# Values estimated by a neural network for materials that may not exist (not calculations)

HfTi3RhIr3GeV3 in R3m
functional: ML-r²SCAN
enthalpy of formation: -0.7 eV/atom

Th5GeSe4 in Immm
functional: ML-r²SCAN+rVV10
enthalpy of formation: -1.7 eV/atom